According to ML-DFT-r2SCAN, Mg5In4Ga [P4/mmm] has a Drude plasma frequency of 9.04 eV.
At the ML-DFT-r2SCAN level, MgGeGa2 [Pmmn] shows a Drude plasma frequency of 6.63 eV.
At the ML-DFT-r2SCAN level, LaThCo4 [R3m] shows a Drude plasma frequency of 2.09 eV.
At the ML-DFT-r2SCAN level, Mn6Co6BiAs3 [P-6m2] shows a Drude plasma frequency of 2.48 eV.
At the ML-DFT-r2SCAN level, Ag4NiY5 [P4/mmm] shows a Drude plasma frequency of 4.77 eV.
According to ML-DFT-r2SCAN, Rh4Ni5Fe [C2/m] has a Drude plasma frequency of 4.71 eV.
According to ML-DFT-r2SCAN, Co2Sr5 [C2/c] has a Drude plasma frequency of 1.38 eV.
According to ML-DFT-r2SCAN, FeGa13Sc2MgY4 [P2/m] has a Drude plasma frequency of 2.93 eV.
According to ML-DFT-r2SCAN, Ni18Zr21Sr2P16 [P4/mmm] has a Drude plasma frequency of 2.11 eV.
According to ML-DFT-r2SCAN, Ru2CuAl3 [P-3m1] has a Drude plasma frequency of 4.61 eV.
At the ML-DFT-r2SCAN level, La3ThSi4Ni5 [P3m1] shows a Drude plasma frequency of 3.11 eV.
According to ML-DFT-r2SCAN, Al3Ru2Ti3 [Immm] has a Drude plasma frequency of 2.40 eV.